Crystal, Space group, Case, Method, Vacancy-induced change in total magnetic moment [Bohr magnetons]
orthorhombic Ba2La3Hf2Al10Co3, No. 63, neutral vacant Co site, ML-r2SCAN meta-GGA, 0.009
orthorhombic Y2ZrO5, No. 34, neutral vacant O site, ML-r2SCAN meta-GGA, 0.001
rhombohedral SrCaIrGa, No. 160, neutral vacant Ca site, ML-r2SCAN+rVV10, 0.003
tetragonal CsInGeTe5, No. 140, neutral vacant Te site, ML-r2SCAN meta-GGA, -0.002